crystal & space group & system & method & remark & result \\
\hline
LaRh6P4 & P-6m2 & - & ML-r2SCAN & - & intrinsic resistivity at 300 K 73 μΩ-cm \\
bilayer CdAlCl4 & - & - & ML-r2SCAN+rVV10 & this method failed a lab check & W_sep 0.17 J/m^2 \\
rhombohedral TbKS₂ & R3̄m & - & ML-r2SCAN+rVV10 & - & average electron effective mass 0.5 m0 \\
tetragonal Rh₁₂Co₅Zn₅MgY & I4/mmm & - & ML-r2SCAN & - & incompressibility 189 GPa \\
bcc platinum & - & isolated Cu solute atom & ML-r2SCAN & - & impurity solution energy relative to its pure element -0.4 eV \\
As₂₀Ga₁₅Te₆₅ glass & - & - & ML-r2SCAN+D3 & a learned potential made the glass & predicted band gap excluding tail states 1.0 eV \\
Ge₂₄Te₇₆ glass & - & - & an ML model of a learned potential & - & density 5.3 g/cc \\
trigonal Sr₆P₃H₂Cl & P3̄m1 & - & ML-r2SCAN & - & effective hole mass 3.0 m0 \\
hexagonal Y₅Sb₃ & P6₃/mcm & - & ML-HSE06 & - & predicted bandgap energy 0.0 eV \\
monoclinic NpRhBa₂S₆ & C2/m & rhodium on the sulfur site (RhS) & ML-HSE06 & further charges may be stable & (0/+1) CTL above the VBM 0.7 eV \\
monoclinic LaKGeSe₄ & P2₁ & - & ML-r2SCAN and r2SCAN+rVV10 & - & total (electronic + ionic) dielectric constant 11 \\
NaCdCl3 & R-3 & - & ML-r2SCAN+rVV10 & - & formation energy per atom -1.7 eV per atom \\
R-3m PdCoO2(0001) on Pm-3m TmTl(110), fit 2 & - & - & ML-r2SCAN+rVV10 & this method failed a lab check & ideal work of separation 5.0 J/m^2 \\
Ga₂Te₅(100) contacted by tetragonal MoO₂(101) & - & - & ML-r2SCAN+rVV10 with HSE06 band edges & this method failed a lab check & φBn 0.4 eV \\
Ga2GeS & I-42d & temperature: 300 & ML-r2SCAN+rVV10 & - & lattice contribution to the thermal conductivity at room temperature (directional average, single isotope per element, r2SCAN + BTE) 11 W/(m·K) \\
β-In₀.₂₅Al₀.₇₅GaO₃/β-Ga₁.₅Al₀.₅O₃ interface grown on β-AlIn₀.₅Ga₀.₅O₃(001) & - & - & an ML model of a dielectric-dependent hybrid with spin–orbit coupling & this method failed a lab check & valence band offset (first layer relative to the second layer) -0.1 eV \\
CsY3Ti3SnSb5As2 & P-62m & - & ML-r2SCAN+rVV10 & - & incompressibility 45 GPa \\
Mn2Ru7PtRh & F222 & - & ML-r2SCAN & - & αV/3 at room temperature 8 ×10⁻⁶ K⁻¹ \\
amorphous SiO2/HfO2 with an oxide layer of 75% Ce and 25% Eu & - & - & ML-r2SCAN & a learned potential made the glass; this method failed a lab check; the HfO2 is largely crystalline & ΔVT -0.47 V \\
InGa₃N₄(010) [wurtzite (11-20)] on a CuAlSe₂(101) substrate & - & - & ML-r2SCAN+rVV10 with HSE06 band edges & - & valence band offset (film relative to the substrate) -0.8 eV \\
cubic PtSi₁₅C₁₆ & I4̄3m & temperature: 300 & ML-r2SCAN & - & lattice contribution to the thermal conductivity at room temperature (directional average, single isotope per element, r2SCAN + BTE) 103 W/(m·K) \\
orthorhombic Au₁₆Cs₁₅ & Pmm2 & (001) slab & ML-r2SCAN & - & specific surface energy 0.1 J/m^2 \\
rhombohedral IrIn₂Se & R3̄m & - & ML-r2SCAN & - & plasma energy 4.5 eV \\
triclinic Co₅Fe₄Ge₂ & P1 & (010) slab & ML-PBEsol & - & specific surface energy 2.1 J/m^2 \\
In₀.₁₈₇₅Ga₀.₈₁₂₅As₀.₂₅P₀.₇₅/AlP₀.₈₁₂₅As₀.₁₈₇₅ interface grown on InP(001) & - & - & ML-HSE06 with spin–orbit coupling & this method failed a lab check & conduction band offset (second layer relative to the first layer) -0.2 eV \\
monoclinic Cu₆Sb₆PdAu₂ & P2₁/m & - & ML-r2SCAN & - & intrinsic resistivity at 300 K 26 μΩ-cm \\
tetragonal Sr₄Li₂Si₄O₁₂Te & I4̄2m & (101) slab & ML-r2SCAN & - & VBM depth below vacuum 4.2 eV \\
monoclinic magnesium metagermanate (MgGeO₃) & C2/c & phosphorus substituting for oxygen (PO) & ML-r2SCAN with HSE06 band edges & further charges may be stable & (-1/0) CTL above the VBM 3.1 eV \\
cubic Ga₂Ni & Fm3̄m & (100) slab & ML-r2SCAN & - & E_vac − EF 4.3 eV \\
cubic tellurium disulfide (TeS₂) & Pa3̄ & S–Te antisite pair, charge: 0 & ML-r2SCAN & - & E_f (close antisite pair) 0.7 eV \\
amorphous Zn40In33Sn16Zr11 oxide & - & - & ML-r2SCAN+rVV10 & a learned potential made the glass & elastic modulus 110 GPa \\
Zr7Mn21Cr5Ge15 & P21/c & - & ML-r2SCAN, quasi-harmonic to first order & - & average linear CTE at room temperature (r2SCAN) 13 ×10⁻⁶ K⁻¹ \\